Values estimated by a neural network for materials that may not exist (not first-principles results).

formula & symmetry & functional & free-carrier plasma frequency [eV] \\
\hline
IrFe$_8$Ta$_3$ & P3m1, No. 156 & ML-DFT (r2SCAN) & 2.21 \\
Cr$_7$ScYB$_{10}$ & Pnma, No. 62 & ML-DFT (r2SCAN) & 1.33 \\
Ca6Ga3Ni2Pt & Cmmm & ML-DFT (r2SCAN) & 3.26 \\
Pt$_7$Ir$_5$Mo$_2$Ag$_3$ & C2/m, No. 12 & ML-DFT (r2SCAN) & 3.64 \\
Pt$_8$Cu$_4$Ag & I4/mmm, No. 139 & ML-DFT (r2SCAN) & 4.43 \\
AuAg$_2$Pd & F$\bar{4}$3m, No. 216 & ML-DFT (r2SCAN) & 7.11 \\
FeAg$_2$SbPt$_{12}$ & R$\bar{3}$m, No. 166 & ML-DFT (r2SCAN) & 3.99 \\
SnNiYTi & F$\bar{4}$3m, No. 216 & ML-DFT (r2SCAN) & 2.42 \\
CoAsO & Cmcm, No. 63 & ML-DFT (r2SCAN) & 3.78 \\
Y3Ga3Ti & C2/m & ML-DFT (r2SCAN) & 1.65 \\
Ag$_3$Cu$_2$V$_2$Ti$_3$Te$_3$ & P6$_3$/mmc, No. 194 & ML-DFT (r2SCAN) & 1.57 \\
Th6Ga2Al & P-62m & ML-DFT (r2SCAN) & 2.77 \\
YMgSc$_2$Ge$_3$IrPd$_2$ & Pmmn, No. 59 & ML-DFT (r2SCAN) & 2.88 \\
Pt$_7$Mg$_{12}$Sr$_2$ & P$\bar{6}$, No. 174 & ML-DFT (r2SCAN) & 3.78 \\
PtPd7Zn4 & P-1 & ML-DFT (r2SCAN) & 4.43 \\
Pd$_2$IrMg$_4$ & R$\bar{3}$m, No. 166 & ML-DFT (r2SCAN) & 4.80 \\
SnNi$_{10}$GaZn$_{14}$Ta$_2$ & C2/m, No. 12 & ML-DFT (r2SCAN) & 3.19 \\
ErCo₃As₂Ru₄C & I4/mmm & ML-DFT (r2SCAN) & 2.57 \\
MgN$_2$ & I$\bar{4}$m2, No. 119 & ML-DFT (r2SCAN) & 2.43 \\
RuAg$_{21}$Cu$_2$Zn$_8$Mg$_3$ & Pmmn, No. 59 & ML-DFT (r2SCAN) & 5.40 \\
La5Ge2Te & P3m1 & ML-DFT (r2SCAN) & 1.52 \\
Ca10Ga15Cu3Sn2 & Cmm2 & ML-DFT (r2SCAN) & 2.67 \\
InNi$_3$Sr$_2$Ge$_4$ & P4/mbm, No. 127 & ML-DFT (r2SCAN) & 4.29 \\
Mo$_4$W$_3$V$_2$ & P$\bar{3}$m1, No. 164 & ML-DFT (r2SCAN) & 6.51 \\
In$_7$Cu$_2$Sr$_3$ & C2/c, No. 15 & ML-DFT (r2SCAN) & 3.99 \\
Pd$_5$CoTe & P4/mmm, No. 123 & ML-DFT (r2SCAN) & 2.89 \\
AlMg$_4$Ba$_5$ & P4/mmm, No. 123 & ML-DFT (r2SCAN) & 3.21 \\
Ba6PtAu2P & R3 & ML-DFT (r2SCAN) & 1.51 \\
SnAgAu$_2$ & Pmmn, No. 59 & ML-DFT (r2SCAN) & 6.67 \\
Sr3GePd5Rh4 & P4/mmm & ML-DFT (r2SCAN) & 3.30 \\
In$_6$Cu$_2$Co & Immm, No. 71 & ML-DFT (r2SCAN) & 5.54 \\
La6Ru2Zn & Pm & ML-DFT (r2SCAN) & 1.77 \\